# A fitted model's guesses (not calculations)

| Crystal | Space group | Theory | Result |
|---|---|---|---|
| NbCo6NiPd3Ru | Pmmm | ML-r2SCAN | electronic density of states at the Fermi level N(EF) 0.636 per eV per atom |
| tetragonal NiYZn5 | P4/mmm, tetragonal | ML-r2SCAN | (ρλ)_max (worst transport axis) 14.1 ×10⁻¹⁶ Ω m² |